{"compound": "TaGeTe3 homobilayer", "method": "ML-r2SCAN+rVV10", "remark": "this method failed a lab check", "W_sep [J m-2]": 0.330}
{"compound": "amorphous Ta73Si22Zr5 oxide", "method": "ML-r2SCAN+rVV10", "remark": "a learned potential made the glass", "energy of formation ΔEf [eV per atom]": -3.03}
{"compound": "Pn-3m Cu2O (110)/Cmcm Ca3VN3 (100) interface", "method": "ML-r2SCAN+rVV10", "remark": "this method failed a lab check", "ideal work of separation [J m-2]": 2.10}
{"compound": "K2Ga2O(OH)6", "space_group": "Aea2", "method": "ML-r2SCAN, quasi-harmonic to first order", "average linear CTE at 300 K (r2SCAN) [ppm/°C]": 24.0}
{"compound": "Fm-3m BaS (100)/R32 Ni3S2 (10-11) interface", "method": "ML-r2SCAN+rVV10", "remark": "this method failed a lab check", "ideal work of separation [J m-2]": 0.81}
{"compound": "Sr2Fe2P4IrPt", "space_group": "I-4m2", "method": "ML-r2SCAN", "shear modulus μ [GPa]": 45.8}
{"compound": "Hg0.625Mg0.375S0.8125Se0.1875/GaAsSb (Sb fraction 0.9375) heterojunction, strained to In0.75Al0.25As (001)", "method": "ML-HSE06+SOC", "remark": "this method failed a lab check", "barrier height for electrons going from Hg0.625Mg0.375S0.8125Se0.1875 to GaAs0.0625Sb0.9375 [eV]": 0.87}
{"compound": "ZrSiSe/MoTe2 monolayer", "method": "ML-r2SCAN+rVV10", "ideal work of separation (unrelaxed) [J m-2]": 0.31}
{"compound": "amorphous SiO2/HfO2 with an oxide layer of 75% Na and 25% Be", "method": "ML-r2SCAN", "remark": "a learned potential made the glass; this method failed a lab check; the HfO2 is largely crystalline", "threshold voltage shift [V]": -1.317}
{"compound": "Hg3Sr5Ti8O24", "space_group": "P4/mmm", "method": "ML-HSE06", "predicted band-gap energy [eV]": 2.81}
{"compound": "V3Rh3Pd2", "space_group": "Pmmm", "method": "ML-r2SCAN", "plasma frequency [eV]": 3.69}
{"compound": "SiHg7Br6O22", "space_group": "Cmcm", "method": "ML-r2SCAN and r2SCAN+rVV10", "ε(0)": 11.4}
{"compound": "Co4Sn7Mg", "space_group": "P-43m", "method": "ML-PBEsol", "electron-phonon resistivity at 300 K [μΩ·cm]": 37.2}
{"compound": "KCaRhCl6", "space_group": "P-31c", "method": "ML-r2SCAN+rVV10", "electron band mass [mₑ]": 14.1}
{"compound": "P2Al", "space_group": "Fm-3m", "system": "(110) surface", "method": "ML-r2SCAN", "surface energy σ [J m-2]": 0.43}
{"compound": "a-SiO2/(Eu,Sc)Ox/a-HfO2 (Eu:Sc = 75:25 in the interlayer)", "method": "ML-r2SCAN", "remark": "a learned potential made the glass; this method failed a lab check; the HfO2 is largely crystalline", "threshold voltage shift [V]": -0.346}